Approximate values from a learned model for known or invented materials.

* InGaAs2 (110)/Ti5Si3 interface: ML-r2SCAN γ_int 0.6 J m⁻²
* BP (001)/PdZn interface: ML-r2SCAN γ_int 1.2 J m⁻²
* ZnO (000-1)/W2B interface: ML-r2SCAN γ_int 1.2 J m⁻²
* N-terminated diamond (001)/V2AlC interface: ML-r2SCAN γ_int 1.2 J m⁻²
* 3C-SiC (110)/MoNi3 interface: ML-r2SCAN γ_int 1.8 J m⁻²
* Rh2Sb on AlGaN2(10-10): ML-r2SCAN γ_int 1.9 J m⁻²
* BP (001)/Ti2AlN interface: ML-r2SCAN γ_int -0.2 J m⁻²
* Si (001)/Pd5B2 interface, with Sb segregation: ML-r2SCAN γ_int 0.3 J m⁻²